Machine-learning estimates, not calculations

{"formula": "zinc-blende AsGa", "sg": "F-43m, cubic", "case": "Br substituting for As paired with Se substituting for As", "xc": "ML-estimated HSE06", "remark": "shallow levels aren't counted", "transition level above valence band (+3/+1) [eV]": 0.73}
{"formula": "MgO", "sg": "Fm-3m", "case": "Hf–Sc defect pair (Hf_{Mg}–Sc_{Mg})", "xc": "ML-HSE06", "remark": "shallow levels aren't counted", "transition level above valence band (+1/0) [eV]": 6.04}
{"formula": "2H-WS2", "sg": "P63/mmc", "case": "Se–C defect pair (Se_{S}–C_{i})", "xc": "ML-estimated HSE06", "remark": "shallow levels aren't counted", "transition level above valence band (+1/0) [eV]": 0.7}
{"formula": "alpha-GaN", "case": "Ge replacing Ga neighboring vanadium in an interstitial position", "xc": "ML-HSE06", "remark": "shallow levels aren't counted", "transition level above valence band (+3/+2) [eV]": 1.54}
{"formula": "monoclinic HfO2", "sg": "P21/c", "case": "Mg on Hf's site next to interstitial O", "xc": "ML-HSE06", "remark": "shallow levels aren't counted", "transition level above valence band (+1/0) [eV]": 0.83}
{"formula": "hexagonal BN", "case": "Sr–Co defect pair (Sr_{B}–Co_{i})", "xc": "estimated HSE06", "remark": "shallow levels aren't counted", "transition level above valence band (0/-1) [eV]": 4.53}
{"formula": "wurtzite ZnO", "sg": "P63mc", "case": "P on Zn's site next to Sn on Zn's site", "xc": "surrogate HSE06", "remark": "shallow levels aren't counted", "transition level above valence band (+5/+3) [eV]": 0.91}
{"formula": "beta-Si3N4", "case": "Ti–Cr defect pair (Ti_{Si}–Cr_{i})", "xc": "ML-estimated HSE06", "remark": "shallow levels aren't counted", "transition level above valence band (+2/+1) [eV]": 1.3}
{"formula": "diamond cubic Si", "sg": "Fd-3m", "case": "Pd on Si's site next to interstitial Cr", "xc": "estimated HSE06", "remark": "shallow levels aren't counted", "transition level above valence band (+1/0) [eV]": 0.36}
{"formula": "4H-SiC", "sg": "P63mc", "case": "As–H defect pair (As_{Si}–H_{C})", "xc": "surrogate HSE06", "remark": "shallow levels aren't counted", "transition level above valence band (+1/0) [eV]": 0.6}
{"formula": "monoclinic ZrO2", "case": "C–Nb defect pair (C_{Zr}–Nb_{Zr})", "xc": "ML-predicted HSE06", "remark": "shallow levels aren't counted", "transition level above valence band (-1/-2) [eV]": 4.24}
{"formula": "fluorite CaF2", "case": "Ag–Si defect pair (Ag_{Ca}–Si_{Ca})", "xc": "ML-predicted HSE06", "remark": "shallow levels aren't counted", "transition level above valence band (+1/-1) [eV]": 6.8}
{"formula": "α-Al2O3", "case": "Cl–O defect pair (Cl_{O}–O_{i})", "xc": "estimated HSE06", "remark": "shallow levels aren't counted", "transition level above valence band (+2/+1) [eV]": 0.76}
{"formula": "InGaZnO4", "sg": "P2/m", "case": "Sr–Y defect pair (Sr_{Zn}–Y_{In}), long-range-ordered alloy", "xc": "ML-HSE06", "remark": "shallow levels aren't counted", "transition level above valence band (+2/+1) [eV]": 0.04}
{"formula": "rhombohedral LaAlO3", "sg": "R-3c", "case": "Ti–W defect pair (Ti_{La}–W_{La})", "xc": "ML-estimated HSE06", "remark": "shallow levels aren't counted", "transition level above valence band (0/-1) [eV]": 4.41}
{"formula": "cubic diamond (C)", "case": "N–Na defect pair (N_{C}–Na_{i})", "xc": "ML-estimated HSE06", "remark": "shallow levels aren't counted", "transition level above valence band (+1/0) [eV]": 2.72}
{"formula": "HfZrO4", "sg": "Pc", "case": "C on O's site next to Ge on Hf's site, an ordered alloy", "xc": "surrogate HSE06", "remark": "shallow levels aren't counted", "transition level above valence band (+2/-2) [eV]": 3.31}
{"formula": "2H-WSe2", "case": "vacancy–Cu defect pair (Va_{Se}–Cu_{i})", "xc": "ML-estimated HSE06", "remark": "shallow levels aren't counted", "transition level above valence band (0/-1) [eV]": 1.12}
{"formula": "beta-Ga2O3", "case": "Ba–Be defect pair (Ba_{Ga}–Be_{Ga})", "xc": "estimated HSE06", "remark": "shallow levels aren't counted", "transition level above valence band (0/-1) [eV]": 1.62}
{"formula": "cubic In2O3", "case": "Be–Zn defect pair (Be_{In}–Zn_{In})", "xc": "ML-predicted HSE06", "remark": "shallow levels aren't counted", "transition level above valence band (+1/0) [eV]": 0.89}
{"formula": "Si2N2O", "sg": "Cmc21", "case": "Al–La defect pair (Al_{Si}–La_{Si})", "xc": "ML-estimated HSE06", "remark": "shallow levels aren't counted", "transition level above valence band (0/-1) [eV]": 1.59}
{"formula": "rutile GeO2", "sg": "P42/mnm", "case": "Mg–Sb defect pair (Mg_{Ge}–Sb_{Ge})", "xc": "estimated HSE06", "remark": "shallow levels aren't counted", "transition level above valence band (0/-1) [eV]": 0.83}
{"formula": "sphalerite (ZnS)", "case": "N–vacancy defect pair (N_{S}–Va_{Zn})", "xc": "estimated HSE06", "remark": "shallow levels aren't counted", "transition level above valence band (-2/-3) [eV]": 1.96}
{"formula": "cubic Sc2O3", "case": "C–N defect pair (C_{O}–N_{i})", "xc": "ML-predicted HSE06", "remark": "shallow levels aren't counted", "transition level above valence band (-3/-5) [eV]": 5.21}
{"formula": "tetragonal SrTiO3", "case": "Al–Li defect pair (Al_{Sr}–Li_{Sr})", "xc": "surrogate HSE06", "remark": "shallow levels aren't counted", "transition level above valence band (+2/0) [eV]": 0.38}
{"formula": "2H-AlN", "case": "W–vacancy defect pair (W_{Al}–Va_{Al})", "xc": "ML-HSE06", "remark": "shallow levels aren't counted", "transition level above valence band (+1/0) [eV]": 1.87}
{"formula": "rutile SnO2", "case": "Sb–F defect pair (Sb_{Sn}–F_{i})", "xc": "ML-estimated HSE06", "remark": "shallow levels aren't counted", "transition level above valence band (+1/0) [eV]": 0.52}
{"formula": "cubic Y2O3", "case": "N–Na defect pair (N_{i}–Na_{i})", "xc": "ML-HSE06", "remark": "shallow levels aren't counted", "transition level above valence band (0/-1) [eV]": 3.76}